A fitted model's guesses for known or invented materials.

At the ML-r2SCANh level, MgCd3O4 in Pmn21 shows an average volume per atom of 14.9 Å^3/atom.
At the ML-r²SCAN level, the lanthanum gallium arsenide La4GaAs3 in I-43m shows an atomisation energy per atom of 4.90 eV/atom.
According to ML-r²SCAN, the Ba-Ru-Ni-Ga compound BaRuNi2Ga in P4/mmm has a ν of 0.316.
At the ML-r²SCAN level, Ba3YRhO6 in R-3c shows a phonon free energy F_ph(298 K) of 13 meV atom⁻¹.
According to ML-r2SCAN+rVV10, Rb2H2Te in R-3m has an effective mass of holes in the a–b plane of 3.5 m_e.
According to ML-r2SCAN+rVV10, C40H24CuCl6O6 in P-1 has an elastic constant C12 of 11 GPa.
According to ML-r²SCAN, the Hf-Ti-Co-Ni compound HfTiCoNi in F-43m has an absorptance averaged over the solar spectrum in the opaque limit of 45.0 %.
According to ML-r2SCAN+rVV10, Pr2(C2O4)3·6H2O in P-1 (remark: 4f levels left out) has a predicted bandgap volume deformation potential α_V of 0.23 eV.
According to ML-r2SCAN+rVV10, the potassium aluminum bromide KAl2Br3 in Fm-3m has an E_CB2 − E_CB1 of 0.48 eV.
At the ML-r2SCAN+U level, the cobalt gallium oxide CoGa3O6 in R3 shows a maximum longitudinal g coefficient of 17 mV m/N.
At the ML-r2SCAN+U level, the thallium iron fluoride Tl2FeF5 in C2/c shows a ferromagnetic stabilization energy relative to the lowest competing magnetic order of -45 meV per magnetic atom.
According to ML-r²SCAN, K3B3ZrO8 in R-3m has an effective mass of holes in the a–b plane of 1.44 m_e.
At the ML-r²SCAN level, Ba2SnSe3F2 in Pnma shows a phonon free energy F_ph(100 K) of 20.3 meV atom⁻¹.
According to ML-r2SCAN+rVV10, NiP2S6 in C2 has an elastic modulus (E) of 45.1 GPa.
According to ML-r2SCAN+rVV10, RbMg2AgBr3Cl3 in P-1 has an energy separation between the two highest valence bands of 0.134 eV.
According to ML-r2SCAN+rVV10 shifted to the HSE06 gap, Cs7Ca3Dy7TeSe9S7 in P-1 has a direct-transition absorption onset at α = 10 × 10⁴ cm⁻¹ of 3.58 eV.